Q: What does ML-r2SCAN give for Ag₃NbS₄ in Pbam?
A: The mh is 0.98 m_0.

Q: What does ML-r2SCAN give for KBiSe₂ in C2/c?
A: The G-modulus is 10.4 GPa.

Task: estimate the ML-r2SCAN result for Ag in dilute solid solution in magnesium in P6₃/mmc.
Answer: enthalpy of solution from the pure element -0.14 eV

Q: What does ML-HSE06 give for YNiTiS₅ in R3?
A: The estimated VBM–CBM gap is 0.27 eV.

Q: What does ML-r2SCAN give for HgPtIrO6 in P-31c (at 300 K)?
A: The kL (no isotope scattering) is 6.6 W/mK.

Q: What does ML-LDA give for Ca2Ir2Si in C2/c?
A: The ΔHf is -0.74 eV per atom.

Task: estimate the ML-r²SCAN+rVV10 result for HfSnS₃(210) in Pnma.
Answer: surface energy γ 0.38 J m⁻²

Task: estimate the ML-r2SCAN result for amorphous Ba54Ta46 oxide (remark: a learned potential made the glass).
Answer: ε(0) 13.8

Task: estimate the ML-r2SCAN result for neutral Vac(Se) in InTeSe in Pnma (Se-rich chemical potentials).
Answer: E_f 1.55 eV

Q: What does ML-r2SCAN give for NbZn₃ on top of H-terminated diamond(110)?
A: The interface energy E_int is 0.59 J m⁻².

Task: estimate the ML-r2SCAN result for Au8Zn2Sb in Pmc21.
Answer: unscreened plasma frequency 5.04 eV

Q: What does ML-r2SCAN give for YZn₃In₂N₅(010) in Cc (from the bulk band edges)?
A: The valence band maximum below the vacuum level is 4.53 eV.